Estimated by a model fitted to DFT

Formula; Symmetry; Case; Method; Result
4H-SiC; P63mc; F on C's site next to S on C's site; ML-predicted HSE06; binding energy of the complex (EF at midgap, positive means attraction) 0.16 eV
cubic yttria; Ia-3; P_Y–Li_Y; ML-HSE06; binding energy of the complex ((Li_Y–P_Y)[0] from Li_Y[2-] + P_Y[2+], positive means attraction) 1.47 eV
wurtzite GaN; P63mc; interstitial Li next to interstitial N; surrogate HSE06; binding energy of the complex ((Li_i–N_i)[1+] from Li_i[1+] + N_i[0], positive means attraction) 0.52 eV
zinc-blende InP; F-43m; Cd on In's site next to interstitial O; ML-HSE06; binding energy of the complex (EF at midgap, positive means attraction) 0.01 eV
diamond cubic Si; Fd-3m; S on Si's site next to Sc on Si's site; estimated HSE06; binding energy of the complex (EF at the CBM, positive means attraction) 1.33 eV
beta-gallium(III) oxide; -; Mo_Ga–C_O; ML-estimated HSE06; binding energy of the complex ((C_O–Mo_Ga)[0] from C_O[0] + Mo_Ga[0], positive means attraction) 0.9 eV
sinoite (disilicon dinitride oxide); -; Mn_i–P_O; ML-HSE06; binding energy of the complex (EF at the CBM, positive means attraction) -0.2 eV
zinc-blende Si0.5Ge0.5; -; N_Si–C_Si, alloy with ordered site occupancy; ML-predicted HSE06; binding energy of the complex (EF at midgap, positive means attraction) 0.17 eV
monoclinic ordered Hf0.5Zr0.5O2; Pc; Ti_Hf–Ta_Hf, alloy with ordered site occupancy; estimated HSE06; binding energy of the complex (Fermi level at the host's own trapped hole's level, positive means attraction) -0.06 eV
m-hafnia; -; N_i–Ca_Hf; ML-estimated HSE06; binding energy of the complex (EF at the CBM, positive means attraction) -0.92 eV
cuprite (copper(I) oxide); -; Si_Cu–Mn_Cu; ML-estimated HSE06; binding energy of the complex ((Mn_Cu–Si_Cu)[0] from Mn_Cu[0] + Si_Cu[0], positive means attraction) 0.54 eV
wurtzite beryllia; -; Ti_Be–Ti_Be; surrogate HSE06; binding energy of the complex (neutral defects, positive means attraction) 1.02 eV
2H-molybdenum disulphide; P6_3/mmc; V_Mo–Sc_Mo; ML-HSE06; binding energy of the complex ((Sc_Mo–V_Mo)[2-] from Sc_Mo[1-] + V_Mo[1-], positive means attraction) 0.76 eV
zinc-blende gallium(III) arsenide; -; As_Ga–Ag_Ga; ML-estimated HSE06; binding energy of the complex ((Ag_Ga–As_Ga)[1-] from Ag_Ga[2-] + As_Ga[1+], positive means attraction) 0.67 eV
antiferrodistortive STO; -; Y_Sr–Mn_Ti; ML-HSE06; binding energy of the complex ((Mn_Ti–Y_Sr)[0] from Mn_Ti[1-] + Y_Sr[1+], positive means attraction) 0.01 eV
MgO; Fm-3m; vacancy of Mg next to interstitial Mn; estimated HSE06; binding energy of the complex ((V_Mg–Mn_i)[3+] from V_Mg[1-] + Mn_i[4+], positive means attraction) 4.23 eV